Formula & Symmetry & System & Method & Migration barrier [eV] \\
\hline
ZrNiZn & Pnma & Ni migration by the interstitial mechanism, path: the easiest & ML-r²SCAN on a learned potential's paths & 0.59 \\
TaSi2 & Fddd, #70 & silicon vacancy (V_{Si}) diffusion, path: the easiest & ML-r²SCAN on a learned potential's paths & 0.41 \\
Na3SiB3O8 & P-4, #81 & boron vacancy (V_{B}) diffusion, ion charge: 2, path: the easiest & ML-r²SCAN on a learned potential's paths & 1.95 \\
LaGaO3 & R-3c & O migration by the vacancy mechanism, charge: -2, path: the easiest & ML-r²SCAN on a learned potential's paths & 0.33 \\
C6HCl4NO2 & P-1 & H migration by the interstitial mechanism, charge: 2, path: the easiest & ML-HSE06 on a learned potential's paths & 0.55 \\
CdS & P63mc, #186 & cadmium interstitial migration, ion charge: 2, path: the easiest & ML-HSE06 on a learned potential's paths & 0.52 \\
Sc3V2B6 & P-6, #174 & scandium vacancy (v_{Sc}) diffusion, path: the easiest & ML-r²SCAN on a learned potential's paths & 2.05 \\
Na2Ni(BrO3)4 & P21/c, #14 & sodium vacancy (V_{Na}) diffusion, ion charge: 1, path: the easiest & ML-r²SCAN on a learned potential's paths & 0.73 \\
Bi4Te3S3 & Cm, #8 & sulfur vacancy (V_{S}) diffusion, ion charge: 1, path: the easiest & ML-r²SCAN on a learned potential's paths & 1.18 \\
HgZn4Se5 & R3m, #160 & zinc vacancy (V_{Zn}) diffusion, ion charge: 2, path: the easiest & ML-r²SCAN on a learned potential's paths & 1.20 \\
RaYCuTe3 & Cmcm, #63 & copper vacancy (V_{Cu}) diffusion, ion charge: 1, path: the easiest & ML-HSE06 on a learned potential's paths & 1.43 \\
BaAgAs & I41md, #109 & barium vacancy (V_{Ba}) diffusion, ion charge: 3, path: the easiest & ML-r²SCAN+rVV10 on a learned potential's paths & 1.37 \\